ML estimates for known or invented materials:

CaTiWO6 (P-1)
functional: ML-HSE06
estimated band gap: 4.91 eV

C10H13Cl3PuN4 (Cc)
functional: ML-HSE06
estimated band gap: 2.90 eV

CaCd2F6 (P1)
functional: ML-HSE06
estimated band gap: 5.94 eV

C16H10F4I2P6O2 (P-1)
functional: ML-HSE06
estimated band gap: 3.58 eV

SrDy2Ga2SO10 (P2_1)
functional: ML-HSE06
remark: 4f levels left out
estimated band gap: 5.20 eV

K2CO3 (potassium carbonate) (P6_3/mmc)
functional: ML-HSE06
estimated band gap: 5.19 eV

KY(CN2)2 (Pbcn)
functional: ML-HSE06
estimated band gap: 4.98 eV

CoScFeO4 (P4_1)
functional: ML-HSE06
estimated band gap: 2.81 eV